Estimates, from a fitted model

# ML-estimated highest zone-center phonon frequency [cm⁻¹]; ML-estimated Debye temperature θ_D [K]; ML-estimated thermal conductivity k [W/(m K)]; ML-estimated melting point T_m [K]
CoGeH12S6F6 2435 270 1.52 445
Ho0.25Bi0.75AsO4 879 340 1.64 1327
RbP3Sn4O12 1090 270 2.36 910
BiSb0.99V0.01Te3 155 160 1.09 852
CsBrC2N2 2199 110 1.24 377
RuK3O8 913 260 1.51 713
Ba16V5N19 (space group P-1) 842 260 2.02 1602
Ba2CoW4O12 809 350 2.53 1681